Approximate values: calculated results with some random noise added.

Going by approximate r²SCAN, the metastable transition level above valence band (+1/0) for a H–S defect pair (H_i–S_N) in boron nitride (BN) (F-43m, #216) should be 1.95 eV.
For Ga on Al's site in α-Al2O3 (R-3c) (remark: some electrons of Ga_Al(-2) may be the host's own), the metastable transition level above valence band (-1/-2) expected from approximate PBE0 is about 7.43 eV.
Note on a Hf–Hf defect pair (Hf_La–Hf_La) in hexagonal lanthanum sesquioxide: metastable transition level above valence band (+2/+1) with approximate PBE0 is about 5.03 eV.
Based on approximate r²SCAN, the metastable transition level above valence band (+5/+4) for a Ti–S defect pair (Ti_Ga–S_O) in monoclinic gallium sesquioxide (remark: S_O–Ti_Ga(+5) may not be converged) is estimated at about 0.39 eV.
For reference, the approximate r²SCAN metastable transition level above valence band (-1/-2) for a Sr–La defect pair (Sr_Hf–La_Hf) in hafnium(IV) oxide (HfO2) (Pca2_1, #29) is 0.9 eV.
Turning to a H–Zr defect pair (H_i–Zr_Y) in cubic yttrium sesquioxide (Ia-3, #206), the approximate r²SCAN metastable transition level above valence band (+2/+1) amounts to about 4.0 eV.
System: N on O's site next to a vacancy of O in InGaZnO4 (P2/m, an ordered alloy); functional: approximate r²SCAN; metastable transition level above valence band (+1/0): about 1.85 eV.
Our approximate PBE0 estimate of the metastable transition level above valence band (+1/0) for an O self-interstitial in o-hafnium(IV) oxide (Pca2_1, #29) is about 1.35 eV.
